These calculated values have been blurred a little, so none is exact.

Using approximate HSE06, we find that the pair binding energy for Fermi level at the valence band maximum (energy cost of separating the pair) for C on N's site next to Hf on Al's site in wurtzite AlN (P63mc) (remark: C_N(+5) may not be converged) is about -0.78 eV.
The approximate HSE06 number for the pair binding energy for V_In× + H_i• + h⁺ ⇌ (V_In–H_i)•• (energy cost of separating the pair) of the (V_In–H_i) defect complex in InGaZnO4 (P2/m, ordered alloy structure) (remark: v_In–H_i(+2) can rearrange into a lower defect; the host may rearrange around v_In–H_i(+2); the host may rearrange around v_In(0)) is 1.82 eV.
The approximate PBE0 functional places the pair binding energy for Al_Zr′ + Ta_Hf′′ ⇌ (Al_Zr–Ta_Hf)′′′ (energy cost of separating the pair) for the (Al_Zr–Ta_Hf) defect complex in ordered Hf0.5Zr0.5O2 (Pc, ordered alloy structure) (remark: some electrons of Al_Zr–Ta_Hf(-3) may be the host's own) at about 0.0 eV.
For the pair binding energy for Hf_Al× + Mg_Al′ ⇌ (Hf_Al–Mg_Al)′ (energy cost of separating the pair) for the (Hf_Al–Mg_Al) defect complex in wurtzite AlN (P6_3mc), the approximate HSE06 value is about 0.3 eV.
The value we adopt for the approximate HSE06 pair binding energy for V_La′′ + V_O•• ⇌ (V_La–V_O)× (energy cost of separating the pair) of the (V_La–V_O) defect complex in rhombohedral perovskite LaAlO3 is about 0.56 eV.
Entry for B on Si's site next to Y on Hf's site in HfSiO4 (I41/amd): approximate HSE06 pair binding energy for B_Si• + Y_Hf′ ⇌ (B_Si–Y_Hf)× (energy cost of separating the pair) = 1.5 eV.
The predicted pair binding energy for Cd_Ga′ + V_Ga• ⇌ (Cd_Ga–V_Ga)× (energy cost of separating the pair) for the (Cd_Ga–V_Ga) defect complex in hexagonal GaN (remark: Cd_Ga–v_Ga(0) can rearrange into a lower defect; the host may rearrange around Cd_Ga–v_Ga(0); Cd_Ga–v_Ga can rearrange into a lower defect), using approximate HSE06, is about 0.76 eV.
If you need the pair binding energy for S_N× + Sc_Al× ⇌ (S_N–Sc_Al)× (energy cost of separating the pair) for S on N's site next to Sc on Al's site in wurtzite AlN (P63mc), approximate r2SCAN gives -0.13 eV.
Next is the (Al_Hf–H_i) defect complex in HfO2 (Pca2_1), where approximate PBE0 puts the pair binding energy for Al_Hf′ + H_i• ⇌ (Al_Hf–H_i)× (energy cost of separating the pair) at 0.59 eV.
Approximate HSE06 pair binding energy for Mn_Ga′ + Ga_i•• ⇌ (Mn_Ga–Ga_i)• (energy cost of separating the pair) for the (Mn_Ga–Ga_i) defect complex in wurtzite GaN (P6_3mc) (remark: Mn_Ga–Ga_i(+1) has rearranged away from the named sites): 3.38 eV.
For the pair binding energy for Fermi level in the middle of the gap (energy cost of separating the pair) for the (Mg_Ga–H_i) defect complex in beta-Ga2O3, the approximate HSE06 value is 0.65 eV.
Q: What is the approximate HSE06 pair binding energy for Ga_As× + Sn_Ga• ⇌ (Ga_As–Sn_Ga)• (energy cost of separating the pair) for the (Ga_As–Sn_Ga) defect complex in zinc-blende GaAs (remark: Ga_As–Sn_Ga(+1) can rearrange into a lower defect)? A: about 0.33 eV.
The approximate HSE06 value of the pair binding energy for C_O•••••• + Ti_Hf× ⇌ (C_O–Ti_Hf)•••••• (energy cost of separating the pair) for C on O's site next to Ti on Hf's site in HfZrO4 (Pc, an ordered alloy) (remark: the host may rearrange around C_O–Ti_Hf(+6); C_O–Ti_Hf(+6) may not be converged; the host may rearrange around C_O(+6); C_O(+6) may not be converged) is 1.3 eV.
The approximate HSE06 pair binding energy for Fermi level at the valence band maximum (energy cost of separating the pair) for the (H_i–H_i) defect complex in 4H-SiC is about -0.35 eV.
The approximate HSE06 number for the pair binding energy for Al_Hf′ + V_O′ ⇌ (Al_Hf–V_O)′′ (energy cost of separating the pair) of Al on Hf's site next to a vacancy of O in monoclinic HfO2 (P21/c) is -0.09 eV.
At the approximate HSE06 level, the pair binding energy for C_N′ + Si_N• ⇌ (C_N–Si_N)× (energy cost of separating the pair) for the (C_N–Si_N) defect complex in β-Si3N4 is about 2.83 eV.
